Wherever a method is named below, the value is a machine-learned estimate of what it would give, not a calculation or measurement. Some random noise has been added.

Within surrogate HSE06, the pairwise binding energy for a complex of a single N interstitial and an extra B atom between lattice sites at nearest-neighbour separation in anatase TiO2 (remark: all defects neutral) comes to 3.53 eV.
The surrogate HSE06 number for the defect-pair binding energy of Bi on the O sublattice and C substituting for Hf side by side in polar orthorhombic HfO2 (remark: all defects neutral) is 4.4 eV.
Estimated pair binding energy (energy of the isolated neutral defects minus that of the neutral pair) for a pair of adjacent defects in In0.5Ga0.5As, with In and Ga in alternate (001) planes (the real alloy is mostly random) comprising a single Fe atom replacing Ga and Sr substituting for In (surrogate HSE06): about 0.7 eV.
Going by surrogate HSE06, the pair dissociation energy (energy needed to split the neutral pair into isolated neutral defects) for the 1NN complex of one Mo atom in an interstitial position with Ni on the Si sublattice in HfSiO4 (I41/amd) should be 7.7 eV.
In surrogate HSE06, the binding energy (separated minus paired, all defects neutral) associated with the nearest-neighbour configuration of substitutional C on the Zn site and one Au atom in an interstitial position in zinc-blende ZnSe is about 2.23 eV.
For a complex of Bi on the Mo sublattice and a single Mo vacancy at nearest-neighbour separation in monolayer MoTe2, surrogate HSE06 gives the pair binding strength (energy by which the neutral pair lies below its separate neutral constituents) as about 1.2 eV.
With surrogate HSE06, the neutral-pair binding energy (positive when the pair is more stable than its separate neutral parts) for a pair of adjacent defects in diamond comprising the S interstitial and one Bi atom in place of a host C atom is about 2.7 eV.
The neutral binding energy (referenced to the two isolated neutral defects, positive if pairing is favoured) for the first-neighbour pair formed by Sc occupying one B site and an extra Hf atom between lattice sites in bulk hexagonal BN, according to surrogate HSE06, is about 2.3 eV.
